NpAgKS3 [Cmcm] (temperature: 300 K) was studied in ML-r²SCAN+rVV10, where its isotopically pure lattice thermal conductivity equals 2.15 W/mK.

Ca2CuO3 [C2/m] (temperature: 300 K) was studied in ML-r2SCAN, where its isotopically pure lattice thermal conductivity equals 8.5 W/mK.

Within ML-r²SCAN+rVV10, PbSrI4 [P2/m] (temperature: 300 K) is found to have an isotopically pure lattice thermal conductivity of 0.80 W/mK.

Within ML-r²SCAN+U, V2CuO6 [C2/c] (temperature: 300 K) is found to have an isotopically pure lattice thermal conductivity of 2.29 W/mK.

SnMg4Ge3As7P [P-1] (temperature: 300) was studied in ML-r2SCAN, where its κL (avg., isotopically pure, 300 K, r2SCAN-BTE) equals 10.1 W/mK.

Within ML-r2SCAN, Y6Cu2Ge2Te7S7 [C2] (at 300 K) is found to have an isotopically pure lattice thermal conductivity of 0.99 W/mK.

AlCu2BS4 [I-4] (temperature: 300 K) was studied in ML-r2SCAN, where its isotopically pure lattice thermal conductivity equals 7.1 W/mK.

Sn3Ni3CoGa2O15 [Cm] (temperature: 300 K) was studied in ML-r²SCAN+U, where its isotopically pure lattice thermal conductivity equals 9.2 W/mK.

Within ML-r2SCAN, Be2MgO3 [Cc] (temperature: 300 K) is found to have an isotopically pure lattice thermal conductivity of 34 W/mK.

Within ML-r2SCAN, TaCsSe2S7 [C2] (temperature: 300 K) is found to have an isotopically pure lattice thermal conductivity of 0.47 W/mK.

Within ML-r2SCAN, Li8GeO6 [P63cm] (at 300 K) is found to have an isotopically pure lattice thermal conductivity of 7.9 W/mK.

BeGeAs2 [Pna21] was studied in ML-r2SCAN, where its κL (avg., isotopically pure, 300 K, r2SCAN-BTE) equals 42 W/mK.